According to ML-HSE06 + spin-orbit coupling, the Zn$_{0.5625}$Mg$_{0.4375}$S$_{0.3125}$Se$_{0.6875}$/In$_{0.4375}$Al$_{0.25}$Ga$_{0.3125}$P heterojunction, strained to GaAs (001) (remark: this method failed a lab check) has a hole barrier from the first layer into the second of -0.84 eV.
According to ML-r²SCAN with HSE06's shift, a-NaGeSb (atomic ratio Na:Ge:Sb = 19:37:44) (remark: a learned potential made the glass; this method failed a lab check) has an estimated Tauc gap of 0.40 eV.
According to ML-r²SCAN with HSE06 band edges, the ScB$_{12}$–O-terminated diamond(111) interface (remark: this method failed a lab check) has an electron barrier of 3.18 eV.
According to an ML model of a learned potential, amorphous Ge9As91 has a density of 4.60 g/cm³.
According to ML-r²SCAN, In3Cd on amorphous HfO2 (remark: a learned potential made the glass; this method failed a lab check) has an effective work function of 3.89 eV.
According to ML-r²SCAN, orthorhombic Ca$_{2}$MoO$_{3}$ (Cmce) has a bulk modulus of 134 GPa.
At the ML-r²SCAN level, monoclinic ZnSnGa (C2/m) shows an estimated band gap of 0.00 eV.
According to an ML model of a dielectric-dependent hybrid + spin-orbit coupling, the LaAlO$_{3}$/NaSbO$_{3}$ heterojunction, strained to NaNbO$_{3}$ (001) (remark: this method failed a lab check) has an electron barrier from the first layer into the second of -2.73 eV.
According to ML-r²SCAN+rVV10 with HSE06 band edges, WSi$_{2}$(110)/MoTe$_{2}$ monolayer (remark: this method failed a lab check) has an electron barrier of 0.55 eV.
According to an ML model of the study of adsorption in HSE06 (starting from r²SCAN's structures), the orthorhombic Sc$_{2}$Rh$_{9}$Be$_{7}$ (010) surface (Cmmm) has an adsorption energy of S by HSE06 of -2.51 eV.
According to ML-r²SCAN+rVV10, monoclinic ScOI (P2$_{1}$/c) has a shear modulus of 20.7 GPa.
According to ML-r²SCAN, a single Mn ↔ Sb site swap in hexagonal Zr$_{6}$MnSb$_{2}$ (P$\bar{6}$2m) (charge: 0) has an energy to exchange two nearby atoms of 1.25 eV.
According to ML-r²SCAN+rVV10, tetragonal Mg$_{3}$Cd$_{3}$Te$_{2}$S$_{4}$ (I$\bar{4}$m2) (temperature: 300) has a mean lattice thermal conductivity with one isotope of each element at 300 K by the Boltzmann equation in r2SCAN of 4.3 W/(m K).
According to ML-r²SCAN, Li solute in hcp Co at 900 K has a free energy of segregation to grain boundaries of -0.19 eV.
At the ML-r²SCAN level, orthorhombic TiNb$_{5}$Co$_{6}$ (Immm) shows a plasma frequency of 3.14 eV.
According to ML-r²SCAN, the CuAl–3C-SiC(110) interface has an interface energy of 2.34 J/m².